Crystal & Symmetry & Functional & Energy of the next same-spin conduction band above the lowest conduction band [eV] \\
\hline
K3Ca2ReO6 & C2/m & ML-r²SCAN & 1.23 \\
rhombohedral MgTiSn(UO4)3 & #161 & ML-r2SCAN+U & 0.01 \\
rhombohedral NiAlCrGeO6 & #146 & ML-r2SCAN+U & 0.04 \\
triclinic C28H28CuN14 & #2 & ML-r2SCAN+rVV10 & 1.26 \\
orthorhombic Na2MnI2Cl2 & #65 & ML-r2SCAN+U+rVV10 & 0.08 \\
orthorhombic CuSnH2Br4Cl4 & #70 & ML-r2SCAN+rVV10 & 0.40 \\
HVGe2O6 & C2/c & ML-r2SCAN+U & 0.02 \\
LiFe2Ag2GeF13 & Imm2 & ML-r2SCAN+U & 0.01 \\
monoclinic Na3NpBr6 & #12 & ML-r2SCAN+rVV10 & 0.02 \\
CeFeCo2F12 & Aem2 & ML-r2SCAN+U & 0.05 \\
AlZn4Cr3W3O18 & P-31c & ML-r2SCAN+U & 0.03 \\
rhombohedral Fr2Y4TcOsBr10 & #148 & ML-r2SCAN+rVV10 & 0.32 \\
rhombohedral NaAc2NpS6 & #146 & ML-r2SCAN+rVV10 & 0.06 \\
monoclinic Cs3GdF6 & #14 & ML-r²SCAN & 0.08 \\
trigonal CaMn2VF9 & #154 & ML-r²SCAN & 0.18 \\
triclinic C15F17ClCuN2O2 & #2 & ML-r2SCAN+rVV10 & 0.98 \\